Estimates for ideal, clean interfaces

| formula | theory | remark | interfacial work of separation [J/m2] |
|---|---|---|---|
| Pm-3m TbZn(110)/Pm-3m VIr3(100) interface | estimated r2SCAN+rVV10 | - | 4.42 |
| Pm-3m ZrIr3(100) on Im-3m K(111) | estimated r2SCAN+rVV10 | - | 1.6 |
| P6/mmm YSi2(10-10) on R-3m RbDyS2(0001) | estimated r2SCAN+rVV10 | this method failed a lab check: work of separation | 0.27 |
| interface between Re(0001) and Al2O3(100) (β-gallia type) | estimated r2SCAN+rVV10 | this method failed a lab check: a work of adhesion's change between two substrates | 0.84 |